Machine-learning estimates, not calculations

estimated HSE06 hybrid DFT run on 4H-SiC, nearest-neighbor Ca_C–Ti_C pair finished: binding energy (Ca_C⁺² + Ti_C⁰ → (Ca_C-Ti_C)⁺², isolated defects minus complex) = 1.26 eV
ML-predicted HSE06 hybrid DFT run on wurtzite AlN (space group No. 186), nearest-neighbor Si_Al–Naᵢ pair finished: binding energy (Si_Al⁺¹ + Naᵢ⁺¹ → (Si_Al-Naᵢ)⁺², isolated defects minus complex) = -0.55 eV
ML-estimated HSE06 hybrid DFT run on m-HfO₂, nearest-neighbor Na_Hf–Cuᵢ pair finished: binding energy (neutral pair from neutral constituents, isolated defects minus complex) = 7 eV
surrogate HSE06 hybrid DFT run on InGaZnO₄ (indium gallium zinc oxide) (space group No. 10), nearest-neighbor Ti_Zn–W_In pair, compositionally ordered alloy finished: binding energy (Ti_Zn⁺² + W_In⁺¹ + e⁻ → (Ti_Zn-W_In)⁺², isolated defects minus complex) = -0.41 eV